Estimates from a network trained on simulations for materials that may not exist (not calculations)

ScZn2 (space group C2/c, #15) by ML-r2SCAN -> bulk modulus B 85 GPa
Ca2RhSnO6 (space group P21/c) by ML-r2SCAN -> bulk modulus B 172 GPa
Ta2Mn2Te2O11 (space group P2) by ML-r2SCAN+U -> bulk modulus B 73 GPa
Ti4RuOs3 (space group Im-3m) by ML-r2SCAN -> bulk modulus B 256 GPa
CsCuUTe3 (space group Cmcm, #63) by ML-r2SCAN+rVV10 -> bulk modulus B 24 GPa
Ca9LaZn3Ag16 (space group P-6, #174) by ML-r2SCAN -> bulk modulus B 51 GPa
Ba2(AsO4)F (space group Pnnm, #58) by ML-r2SCAN -> bulk modulus B 60 GPa
Ca4SiP (space group I4_1/amd, #141) by ML-r2SCAN -> bulk modulus B 43 GPa
Ba5ZnIn2 (space group I4/mcm, #140) by ML-r2SCAN -> bulk modulus B 17 GPa
Ca3Ta3Be3Si11Sn8 (space group Cmcm) by ML-r2SCAN -> bulk modulus B 86 GPa
Mg2Sc2In7Rh (space group Pc, #7) by ML-r2SCAN -> bulk modulus B 63 GPa
K2NaHgF6 (space group P-1, #2) by ML-r2SCAN -> bulk modulus B 36 GPa
K8Sr3Os4PbO24 (space group P4/nmm) by ML-r2SCAN -> bulk modulus B 63 GPa
ZrMnFe2 (space group P4/mmm, #123) by ML-r2SCAN -> bulk modulus B 107 GPa
Ni3VTe2S2 (space group Cmm2, #35) by ML-r2SCAN -> bulk modulus B 42 GPa
Y4GeTe3 (space group Cmmm, #65) by ML-r2SCAN+rVV10 -> bulk modulus B 66 GPa
La9Mn3Al6Ni13 (space group C2/m, #12) by ML-r2SCAN -> bulk modulus B 80 GPa
Y4RuRh (space group C2/c) by ML-r2SCAN -> bulk modulus B 62 GPa
ordered BaIr2P1.5As0.5 (space group P-3m1, #164) by ML-r2SCAN+rVV10 -> bulk modulus B 118 GPa
AcPaTiV3Br3O7 (space group P-1, #2) by ML-r2SCAN -> bulk modulus B 61 GPa
Mn4NbV2Ir6Rh (space group Cm, #8) by ML-r2SCAN -> bulk modulus B 233 GPa
Y3Pd5 (space group Pnma) by ML-r2SCAN -> bulk modulus B 108 GPa
C10H11ZrO4 (space group P-1) by ML-r2SCAN+rVV10 -> bulk modulus B 12 GPa
Mg6ZnIn5 (space group P2/m, #10) by ML-r2SCAN -> bulk modulus B 47 GPa
Sc3ReO (space group C2/m, #12) by ML-r2SCAN -> bulk modulus B 122 GPa
Sc2RhAg2 (space group I4/mmm, #139) by ML-r2SCAN -> bulk modulus B 109 GPa
Ca2MgPd4Ga3 (space group P-4m2, #115) by ML-r2SCAN -> bulk modulus B 87 GPa
CuGaS2 (space group I-42d) by ML-r2SCAN -> bulk modulus B 86 GPa
MgCl2 (space group P-3m1) by ML-r2SCAN+U+rVV10 -> bulk modulus B 17 GPa
Ta4Ge (space group Pm-3n, #223) by ML-r2SCAN -> bulk modulus B 208 GPa
YAg4Al2 (space group I4/mmm, #139) by ML-r2SCAN -> bulk modulus B 101 GPa
CaPtGaSn2 (space group I-4m2, #119) by ML-r2SCAN -> bulk modulus B 73 GPa